Estimated by a model fitted to DFT

Compound & Theory & Remark & W_sep [J m⁻²] \\
\hline
P213 RhSi(110) on Cmmm Nb5B6(010) & surrogate r2SCAN+rVV10 & - & 4.26 \\
TiO2(112) (I4_1/amd)/hexagonal MgTe(11-20) stack & surrogate r2SCAN+rVV10 & - & 0.78 \\
orthorhombic Fe3Al2Si4(010)/α-ZnAl2S4(110) stack & surrogate r2SCAN+rVV10 & this method failed a lab check: work of separation & 1.51 \\
tetragonal TiGa3(001)/B1 NaI(110) stack & surrogate r2SCAN+rVV10 & this method failed a lab check: work of separation & 0.62 \\
tetragonal Ta3B2(110)/hexagonal TaS2(0001) stack & surrogate r2SCAN+rVV10 & - & 2.93 \\
cubic ZrRh3(100)/tetragonal Pd4Se(001) stack & surrogate r2SCAN+rVV10 & - & 4.14 \\
CoAl(110) deposited on Zr-terminated SrZrO3(101) (orthorhombic perovskite type) & surrogate r2SCAN+rVV10 & this method failed a lab check: a work of adhesion's change between two substrates & 1.68 \\
hexagonal Tc(10-11)/tetragonal CoPt(100) stack & surrogate r2SCAN+rVV10 & - & 5.24 \\
hexagonal Tb(0001)/cubic KBr(100) stack & surrogate r2SCAN+rVV10 & this method failed a lab check: work of separation & 0.3 \\
trigonal PtS2(0001)/monoclinic ZnSiO3(110) stack & surrogate r2SCAN+rVV10 & - & 0.37 \\
F-43m ScNiBi(110) on Pnma LaCrO3(100) & surrogate r2SCAN+rVV10 & - & 1.82 \\
I41md NbAs(001) on Im-3m Fe(111) & surrogate r2SCAN+rVV10 & - & 4.88 \\
hexagonal Nd(0001)/orthorhombic HfSi(110) stack & surrogate r2SCAN+rVV10 & - & 2.42 \\
cubic Ti2C(100)/tetragonal Hf3Te2(001) stack & surrogate r2SCAN+rVV10 & - & 1.08 \\
Pm-3m TmTl(110) on F-43m HfPdSn(110) & surrogate r2SCAN+rVV10 & this method failed a lab check: work of separation & 2.55 \\
cubic Nb3Pt(110)/monoclinic NbSe3(001) stack & surrogate r2SCAN+rVV10 & - & 3.29 \\